Estimated by a model fitted to DFT

Crystal  Functional  Work of separation (WoS) [J m⁻²]
cubic RbF (100) covered by trigonal Li2CeP2 (10-11)  surrogate r²SCAN+rVV10  0.51